amorphous W80Hf11Ca9 by ML-r²SCAN (remark: a learned potential made the glass; the modulus is about 15% above a fully relaxed glass's) → Young's modulus 137 GPa
a-Ta2O5–La2O3–HfO2–Sc2O3 (66.7 mol% Ta2O5, 10.8 mol% La2O3, 19.8 mol% HfO2, 2.7 mol% Sc2O3) by ML-r²SCAN+rVV10 (remark: a learned potential made the glass) → Young's modulus 94 GPa
a-SnO2-In2O3-Ga2O3 (molar ratio 66.7:25.3:8) by ML-r²SCAN+rVV10 (remark: a learned potential made the glass) → Young's modulus 120 GPa
a-MgO–In2O3–Ga2O3 (55.1 mol% MgO, 24.6 mol% In2O3, 20.3 mol% Ga2O3) by ML-r²SCAN+rVV10 (remark: a learned potential made the glass) → Young's modulus 115 GPa
amorphous Hf56Zr44 oxide by ML-r²SCAN+rVV10 (remark: a learned potential made the glass) → Young's modulus 146 GPa
amorphous Al62Hf19Ti19 oxide by ML-r²SCAN+rVV10 (remark: a learned potential made the glass) → Young's modulus 153 GPa
Ga93Ta7 metallic glass (density 2.896 g/cm³) by ML-r²SCAN+rVV10 (remark: a learned potential made the glass) → Young's modulus 128 GPa
Si30Ti70 metallic glass by ML-r²SCAN+rVV10 (remark: a learned potential made the glass) → Young's modulus 146 GPa
a-Ge57Te32Sb11 by ML-r²SCAN+rVV10 (remark: a learned potential made the glass) → Young's modulus 40.7 GPa
Co59B30Hf8Y3 metallic glass by ML-r²SCAN (remark: a learned potential made the glass; the modulus is about 15% above a fully relaxed glass's) → Young's modulus 187 GPa
Fe77B12P11 metallic glass by ML-r²SCAN (remark: a learned potential made the glass; the modulus is about 15% above a fully relaxed glass's) → Young's modulus 158 GPa
a-W88N10P2 by ML-r²SCAN (remark: a learned potential made the glass; the modulus is about 15% above a fully relaxed glass's) → Young's modulus 233 GPa